compound & space group & case & theory & remark & result \\
\hline
Mg$_{4}$Hf$_{2}$Al$_{5}$ & P2/m, monoclinic & - & ML-DFT-r2SCAN & - & Drude plasma frequency 3.91 eV \\
NaLi$_{3}$Tl$_{2}$Ag$_{3}$Ir$_{3}$F$_{18}$ & R3c, rhombohedral & - & ML-r2SCAN, quasi-harmonic to first order & - & α$_{V}$/3 at room temperature (r2SCAN) 24.6 ppm/°C \\
Ti2CuBe & Fm-3m & (331) surface & ML-DFT-r2SCAN & - & E$_{vac}$ − E$_{F}$ 3.94 eV \\
Ti$_{3}$Ga$_{5}$ & C2/m, monoclinic & - & ML-DFT-r2SCAN & - & predicted bandgap 0.00 eV \\
Zr$_{3}$Cu$_{4}$Si$_{2}$ contact to AlGaAs$_{2}$(001) & - & - & ML-r2SCAN with HSE06 band edges & this method failed a lab check & n-SBH 0.81 eV \\
LiRuF$_{7}$ & Imma, orthorhombic & - & ML-DFT-r2SCAN & - & m$_{h}$* 15.2 m0 \\
amorphous Cu80Mo16Pb4 oxide & - & - & ML-DFT-r2SCAN & a learned potential made the glass & static relative permittivity ε$_{r}$ 14.9 \\
YPtCuSi$_{2}$ & I4/mmm, tetragonal & - & ML-DFT-r2SCAN & - & bulk modulus K 147 GPa \\
P-31m Ta2N(10-10) on P-421m BaSe3(001), fit 2 & - & - & ML-r2SCAN+rVV10 with HSE06 band edges & this method failed a lab check & n-SBH 0.57 eV \\
Bi(0001) on Si3N4(0001) (β-silicon nitride structure) & - & - & ML-r2SCAN+rVV10 with HSE06 band edges & - & n-SBH 3.78 eV \\
SrSiAs$_{2}$ & I$\bar{4}$2d, tetragonal & point defect Si$_{Sr}$, under the most favorable growth conditions for the defect & ML-r2SCAN with HSE06 band edges & further charges may be stable & defect formation energy with E$_{F}$ halfway between the VBM and CBM 1.82 eV \\
CsTi$_{5}$S$_{8}$(20$\bar{1}$) surface & C2/m, monoclinic & - & ML-DFT-r2SCAN & - & E$_{vac}$ − E$_{F}$ 2.91 eV \\
In(SeO3)(OH) & P-1 & Tb on In's site, in the growth that favours it most & ML-r2SCAN with HSE06 band edges & further charges may be stable & defect formation energy with E$_{F}$ halfway between the VBM and CBM 0.66 eV \\
amorphous titanium silicon hafnium zirconium oxide (Si/(Ti+Si+Hf+Zr) = 0.18, Hf/(Ti+Si+Hf+Zr) = 0.1, Zr/(Ti+Si+Hf+Zr) = 0.06) & - & - & ML-DFT-r2SCAN & a learned potential made the glass & static relative permittivity ε$_{r}$ 20.1 \\
Nb(110) bonded to δ-MoN-structured MoN(0001) & - & - & ML-r2SCAN+rVV10 & this method failed a lab check & work of separation 5.33 J/m2 \\
RuO$_{2}$ contact to ZnTe(110) & - & - & ML-DFT-r2SCAN & - & interfacial energy -0.49 J/m2 \\
cubic LiCl(100) on a rhombohedral LaAlO$_{3}$(0001) substrate & - & - & ML-r2SCAN+rVV10 with HSE06 band edges & - & E$_{v}$(LiCl) - E$_{v}$(LaAlO$_{3}$) 0.16 eV \\
Sc$_{8}$Hf$_{2}$N$_{9}$ & P$\bar{1}$, triclinic & - & ML-DFT-r2SCAN & - & bulk modulus K 209 GPa \\
Zr$_{2}$CrCu$_{2}$GeB$_{5}$O$_{6}$ & P$\bar{1}$, triclinic & - & ML-DFT-r2SCAN & - & formation energy -1.74 eV atom⁻¹ \\
amorphous La68Si25Mg7 oxynitride with 22% N & - & - & ML-r2SCAN+rVV10 & a learned potential made the glass & energy of formation -3.05 eV atom⁻¹ \\
amorphous Te55Si16Co22Al7 & - & - & ML-DFT-r2SCAN & a learned potential made the glass; the modulus is about 15% above a fully relaxed glass's & Young's modulus 30.5 GPa \\
Hf$_{2}$In$_{3}$ & Cmcm, orthorhombic & - & ML-DFT-r2SCAN & - & Drude plasma frequency 3.34 eV \\
Rb$_{2}$GdF$_{6}$ & P$\bar{6}$2m, hexagonal & - & ML-DFT-r2SCAN & - & Drude plasma frequency 0.61 eV \\
Ge$_{3}$O$_{4}$ & P4$_{2}$/mbc, tetragonal & point defect F$_{O}$ & ML-DFT-HSE06 & further charges may be stable & (0/−1) thermodynamic transition level above the valence band edge 2.41 eV \\